These calculated values have been blurred a little, so none is exact.

Q: What is the approximate DFT-HSE06 binding energy of the complex (energy released on pairing) for Fermi level at the conduction band minimum for the Ca-S pair (CaAl–SN) in wurtzite AlN? A: about 0.52 eV.
The entry for the selenium dopant replacing silicon at film site 8, next to 7 Ti and 2 Si atoms, in sample 11 of an amorphous Ti0.50Si0.50 contact to silicon records the approximate r²SCAN (VASP, relaxed) dopant segregation energy referenced to the bulk as -0.92 eV.
The (0 0 1) in-plane migration barrier for La migration by the interstitial mechanism in LiTaO3 (R3c, rhombohedral, charge +3), according to approximate DFT-HSE06, is 5.0 eV.
Modelling Al in Ni at 650 K with approximate DFT-r2SCAN, one finds that the segregation energy at the most favourable site is about 0.08 eV.
Checked the approximate DFT-HSE06 binding energy of the complex (energy released on pairing) for neutral defects for the Si-Ti pair (SiZr–TiZr) in monoclinic ZrO2 (#14) and got 0.29 eV.
Estimated binding energy of the complex (energy released on pairing) for C_O^4+ + N_O^- -> (C_O-N_O)^3+ for the C-N pair (CO–NO) in HfZrO4 (#7, modeled as an ordered alloy) (remark: the host may rearrange around C_O(+4); a level of C_O–N_O may be missing) (approximate DFT-r2SCAN): 2.45 eV.
For the Ga-La pair (GaHf–LaZr) in HfZrO4 (#7, modeled as an ordered alloy), we find the approximate DFT-r2SCAN binding energy of the complex (energy released on pairing) for Ga_Hf^- + La_Zr^- -> (Ga_Hf-La_Zr)^2- to be about -0.2 eV.
Result for substitutional S on Ge or Si sites at the Si0.5Ge0.5/Si(111) interface (impurity sheet density 1.95×10¹⁴ cm⁻²) (remark: the alloy is an ordered stand-in), approximate DFT-r2SCAN level, dopant energy difference (Si0.5Ge0.5 interior minus Si interior): about 0.13 eV.
Modelling a Σ13(510) grain boundary in Cu with S in hole 1 and its roomy atom taken out and its tight atom taken out with approximate DFT-r2SCAN, one finds that the E_seg per defect is -0.67 eV.
With the approximate r²SCAN+rVV10 with HSE06 band edges functional, the Schottky barrier Φ_p for I4/m Ti5Se4(100) on Pna21 MgSiN2(010) (remark: this method failed a lab check: a barrier's change between two metals on one substrate) works out to about 2.72 eV.
The entry for the InP–InGaP (75% In) heterointerface, (001) orientation, at the in-plane lattice constant of InP records the approximate HSE06+SOC barrier height for electrons going from InP to In0.75Ga0.25P as about 0.30 eV.
Method: approximate DFT-r2SCAN; property: E(N site, 2nd GaN atomic layer) − E(main interface site); structure: Te in place of N at the interface of AlN on GaN(0001) (2.85×10¹⁴ per cm²); value: 0.11 eV.
What does approximate DFT-r2SCAN give for the binding energy of the complex (energy released on pairing) for Si_Al^+ + Vac_Al^2- -> (Si_Al-Vac_Al)^- of Si on Al's site next to a vacancy of Al in α-Al2O3 (R-3c) (remark: Si_Al–v_Al can rearrange into a lower defect; v_Al can rearrange into a lower defect)? 1.36 eV.
The value we adopt for the approximate DFT-r2SCAN metastable ε(4+/3+) − E_v of the Ga-N pair (GaZn–NO) in InGaZnO4 (#10, modeled as an ordered alloy) (remark: Ga_Zn–N_O(+4) may not be converged) is 0.0 eV.
Modelling orthorhombic OsAs2(001) with a rhombohedral CsICl2(01-12) overlayer with approximate r²SCAN+rVV10 with HSE06 band edges, one finds that the barrier height for holes going from CsICl2 to OsAs2 is 0.24 eV.
For ZrSeS on HfS2, the barrier height for electrons going from HfS2 to ZrSeS expected from approximate r²SCAN+rVV10 with HSE06 band edges is about 0.0 eV.
